Surrogate-model predictions

rhombohedral yttrium iodide (0001) with a cubic SrHg(100) overlayer; ML-r²SCAN+rVV10 (remark: this method failed a lab check: work of separation); work of separation: 0.44 J/m2
R-3m NaInS2(10-11) on I41/amd TiO2(101); ML-r²SCAN+rVV10; work of separation: 0.42 J/m2
hexagonal Al5C3N(0001) with an orthorhombic AuSn4(001) overlayer; ML-r²SCAN+rVV10 (remark: this method failed a lab check: work of separation); work of separation: 0.71 J/m2
Fddd SrN6(011) on Imma BaPbO3(001); ML-r²SCAN+rVV10; work of separation: 1.07 J/m2
Fm-3m Li2Se(110) on P63/mmc MoTe2(0001); ML-r²SCAN+rVV10; work of separation: 0.26 J/m2
fcc lead(100) with a trigonal Ti3O(10-10) overlayer; ML-r²SCAN+rVV10; work of separation: 2.3 J/m2
C2/m TiO(201) on Fd-3m Ge(110); ML-r²SCAN+rVV10 (remark: this method failed a lab check: work of separation); work of separation: 2.07 J/m2
B2 HoMg(100) with a tetragonal Ti5Se4(110) overlayer; ML-r²SCAN+rVV10; work of separation: 1.78 J/m2
P63/mmc Tb(10-10) on I4mm BaSrTi2O6(110) [perovskite (100)]; ML-r²SCAN+rVV10 (remark: this method failed a lab check: work of separation); work of separation: 2.64 J/m2
δ-Ni2Si(001) with a titanium disilicide (111) (Fddd) overlayer; ML-r²SCAN+rVV10; work of separation: 3.36 J/m2
stannite Cu2CdGeTe4(103) with a hexagonal Ti2GaC(0001) overlayer; ML-r²SCAN+rVV10 (remark: this method failed a lab check: work of separation); work of separation: 3.28 J/m2
Tl(0001) on AlN(11−20) (wurtzite structure); ML-r²SCAN+rVV10 (remark: this method failed its lab check); work of separation: 0.68 J/m2
orthorhombic V6Si5(010) with a fcc copper(110) overlayer; ML-r²SCAN+rVV10; work of separation: 3.26 J/m2
perovskite yttrium scandate (001) with a perovskite neodymium scandate (100) overlayer; ML-r²SCAN+rVV10; work of separation: 3.04 J/m2
hexagonal Ta2GaC(0001) with a C15 ScNi2(111) overlayer; ML-r²SCAN+rVV10; work of separation: 5.19 J/m2
cubic beryllium selenide (110) with a cubic HfW2(111) overlayer; ML-r²SCAN+rVV10 (remark: this method failed a lab check: work of separation); work of separation: 2.1 J/m2